- Mn2N (dimanganese nitride) [#12]: ML-HSE06 hybrid DFT estimated band gap 0.00 eV
- Li3Zr3NpCrAg4S13 [#4]: ML-HSE06 hybrid DFT estimated band gap 1.43 eV
- Ga3Al2N5 [C2]: ML-HSE06 hybrid DFT estimated band gap 3.98 eV
- TaV2Co8Sb3N6 [#6]: ML-HSE06 hybrid DFT estimated band gap 0.00 eV
- V3Ni3Ag3Bi8Se14 [#111]: ML-HSE06 hybrid DFT estimated band gap 0.32 eV
- GaCr2ScO6 (gallium chromium scandium oxide) [#15]: ML-HSE06 hybrid DFT estimated band gap 4.23 eV
- Zn8InBi3SbAs3O24 [#15]: ML-HSE06 hybrid DFT estimated band gap 3.89 eV
- BaU3O8 (barium uranium oxide) [#84]: ML-DD-RSH-CAM with spin-orbit coupling estimated band gap 3.10 eV